# Learned estimates of DFT results for real and hypothetical materials (not simulated directly)

Task: estimate the ML-r²SCAN+D3 result for a-Si₀.₀₉As₀.₀₉Se₀.₈₂ (remark: a learned potential made the glass).
Answer: estimated band gap Eg excluding band-tail states 1.74 eV

Q: What does ML-DFT-r2SCAN give for Mg₈Pt₄Ge (magnesium platinum germanide) (space group Fd3̄m, No. 227)?
A: The modulus of elasticity in shear is 39.4 GPa.